Estimates, from a fitted model

For each compound: ML-estimated energy gap [eV]; ML-estimated thermal conductivity [W/(cm K)]; ML-estimated Knoop hardness [GPa]; ML-estimated energy of formation [eV/atom]
Li2KN is 1.7 0.041 2.46 -0.25
Zn0.42Hg0.58Se is 0.70 0.009 0.81 -0.48
K2.9Rb0.1As is 0.9 0.009 0.67 -0.47
Rb2PtCl4 is 2.2 0.009 0.72 -1.58
LaCu0.98Ag0.02O2 is 3.3 0.049 4.16 -2.54
Tl2SnH6 (Fm-3m) is 2.9 0.026 1.14 0.21
Cs0.04K1.96LiH6N3 (P42/m) is 3.5 0.017 1.91 -0.40
VReS4 is 0.77 0.13 4.14 -0.78
Li3Dy3Sc2Se9 is 1.8 0.013 2.62 -1.90
CePrSe9Sn3 is 1.0 0.0066 1.99 -1.05
RbZnBO3 is 4.4 0.021 4.12 -2.29
Ag2HfSO6 is 3.6 0.011 3.13 -1.80
K3CoGe6N6 is 2.1 0.043 6.9 -0.25
Cu1.18Ga1.77BSe4 (I-42m) is 2.1 0.019 4.59 -0.51
Mg0.59Zn0.41O is 5.3 0.071 8.1 -2.58
K0.06Na0.94AuSe2 (P21/c) is 1.4 0.0077 0.88 -0.52